* (11-1)-oriented GaSiTe₃ surface [No. 12], from the bulk band edges: ML-DFT-HSE06 VBM depth below vacuum 5.46 eV
* Li₂BeGeSe₄ [No. 82], T/K = 300: ML-DFT-r2SCAN monoisotopic lattice thermal conductivity 9.3 W/m·K
* Zn₂SiGeN₄ [No. 7]: ML-r²SCANh electronic contribution to the dielectric constant 4.86
* crystalline Pd3Ir on amorphous HfO2 with 2 O/nm² between them: ML-DFT-r2SCAN (remark: a learned potential made the glass) W_sep (unrelaxed) 1.79 J/m^2
* platinum (Pt), isolated Zr solute atom: ML-DFT-r2SCAN ΔH_sol (elemental solute reference) -4.37 eV
* (110)-oriented SrPd₃P₂ surface [No. 12]: ML-RPBE ΔE_ads(OH) at the RPBE level -0.74 eV
* Pm-3m ScAl3(110) on Cmcm YGe(001): ML-r²SCAN+rVV10 (remark: this method failed a lab check) work of separation (WoS) 2.03 J/m^2
* Co dissolved in Pt at 400 K: ML-DFT-r2SCAN free energy of solute segregation to grain boundaries 0.04 eV
* Cd₂SnSiP₄ [No. 82], O(P), optimal growth conditions for forming the defect: ML-r²SCAN with HSE06 band edges (remark: further charges may be stable) formation energy with the Fermi level at midgap 2.25 eV
* platinum disulfide (PtS₂) [No. 166], F(S): ML-DFT-HSE06 (remark: further charges may be stable) (0/1-) CTL above the VBM 1.71 eV
* BiCrIn2O6 [C2/c], neutral O vacancy, O-rich: ML-DFT-r2SCAN formation enthalpy 3.76 eV
* CaGaO(BO₃) [No. 37], Fe(Ga): ML-DFT-HSE06 (remark: further charges may be stable) (0/1-) CTL above the VBM 4.30 eV
* amorphous Si₀.₃Al₀.₂₈B₀.₂₂Ge₀.₂O₁.₇₅: ML-r²SCAN with HSE06's shift (remark: a learned potential made the glass; this method failed a lab check) predicted band gap energy by the Tauc method 5.56 eV
* Si [Fd-3m], Ge on Si's site, in the growth that favours it most: ML-r²SCAN with HSE06 band edges (remark: further charges may be stable) formation energy with the Fermi level at midgap 0.16 eV
* Mn [I-43m], dilute Zr solute: ML-DFT-r2SCAN ΔH_sol (elemental solute reference) -0.18 eV
* monolayer HfS2 on Ru(11-20): ML-r²SCAN+rVV10 with HSE06 band edges (remark: this method failed a lab check) n-type barrier height 0.63 eV